Estimated by a model fitted to DFT

surrogate HSE06 predicts that sulfur substituting for oxygen next to interstitial cobalt in monoclinic HfO2 in P21/c has a binding energy of the complex formed via S_O(+2) + Co_i(+2) → S_O–Co_i(+4) of -0.54 eV.